Output of a DFT surrogate for real and hypothetical materials.

According to ML-DD-RSH-CAM, a magnesium dopant on a gallium site (MgGa) in GaNbO<sub>4</sub> (C2/m) (remark: further charges may be stable) has a (0/−) level relative to the valence band maximum of 1.89 eV.
At the ML-r2SCAN with HSE06 band edges level, a nitrogen dopant on an oxygen site (NO) in BaAu<sub>2</sub>O<sub>4</sub> (I4<sub>1</sub>/a) (remark: further charges may be stable) shows a (0/−) level relative to the valence band maximum of 2.48 eV.
According to ML-r2SCAN with HSE06 band edges, a germanium dopant on an arsenic site (GeAs) in SrZnAsF (P4/nmm) (remark: further charges may be stable) has a (0/−) level relative to the valence band maximum of 0.40 eV.
At the ML-r2SCAN with HSE06 band edges level, Li on Mg's site in MgSO4 (Cmcm) (remark: further charges may be stable) shows a (0/−) level relative to the valence band maximum of 1.80 eV.